Estimates for ideal, clean interfaces

Within estimated r²SCAN+rVV10, LiGa(111)/SmRh(111) is found to have a work of interfacial separation of 2.1 J/m2. Within estimated r²SCAN+rVV10, PdHg(110)/VRh3(110) is found to have a work of interfacial separation of 2.98 J/m2. W(110)/Ta-terminated aluminium diboride-structured TaB2(0001) was studied in estimated r²SCAN+rVV10 (remark: this method has passed no lab check, and failed one on pairs that react), where its work of separation (WoS) equals 5.9 J/m2. TiN(100)/Nb3Te(110) was studied in estimated r²SCAN+rVV10, where its work of interfacial separation equals 2.93 J/m2. Within estimated r²SCAN+rVV10, Pb(111)/KTbS2(10-14) (remark: this method failed a lab check: work of separation) is found to have a work of interfacial separation of 0.49 J/m2. Within estimated r²SCAN+rVV10, Nb3Pt(110)/rhombohedral LaAlO3(10-14) (remark: this method failed a lab check: work of separation) is found to have a work of interfacial separation of 2.16 J/m2. Within estimated r²SCAN+rVV10, TaN(11-20) [P-6m2]/BiO2(100) (remark: this method failed a lab check: work of separation) is found to have a work of interfacial separation of 5.08 J/m2. ZrGe(001)/Pb3O4(110) was studied in estimated r²SCAN+rVV10 (remark: this method failed a lab check: work of separation), where its work of interfacial separation equals 1.74 J/m2.